{"formula": "tetragonal ordered Hf₀.₃₇₅Zr₀.₃₇₅Ti₀.₂₅O₂", "sg": "I4̄c2", "case": "V_Zr", "xc": "ML-HSE06", "remark": "further charges may be stable", "ε(0/-1) − Ev [eV]": 1.59}